Crystal; Theory; Remark; n-type SBH [eV]
α-Ga₂O₃(0001)–Ni₂In interface; ML-r²SCAN with HSE06 band edges; this method failed a lab check; 1.3
O-terminated diamond(100)–AuGa₂ interface; ML-r²SCAN with HSE06 band edges; this method failed a lab check; 3.5
β-Ga₂O₃(2̄01)–Ti₂Pd₃ interface; ML-r²SCAN with HSE06 band edges; this method failed a lab check; -0.1
β-Ga₂O₃(001)–TiRh₃ interface; ML-r²SCAN with HSE06 band edges; this method failed a lab check; 0.3
YIn3 on Si(110); ML-r²SCAN with HSE06 band edges; this method failed a lab check; 0.5
TiPt8 on AlAs(001); ML-r²SCAN with HSE06 band edges; this method failed a lab check; 0.9
CdS(0001)–V₃Si interface; ML-r²SCAN with HSE06 band edges; this method failed a lab check; -0.2
6H-SiC(0001)–PdCu₃ interface; ML-r²SCAN with HSE06 band edges; this method failed a lab check; 1.4
Ge(110)–OsB₂ interface; ML-r²SCAN with HSE06 band edges; this method failed a lab check; 0.5
AlGaN₂(0001)–PdSi interface; ML-r²SCAN with HSE06 band edges; this method failed a lab check; 1.7
InAlP₂(001)–MoRh₃ interface; ML-r²SCAN with HSE06 band edges; this method failed a lab check; 1.1
Si(100)–Pd₃Pb interface; ML-r²SCAN with HSE06 band edges; this method failed a lab check; 0.6